Estimated by a model fitted to DFT

## film of hcp Er (0001) on trigonal IrGe₄ (0001)
ML-r2SCAN+rVV10 results
work of separation: 3.65 J/m²

## film of 1T-PtTe₂ (0001) on hexagonal YSi₂ (112̄0)
ML-r2SCAN+rVV10 results
work of separation: 0.77 J/m²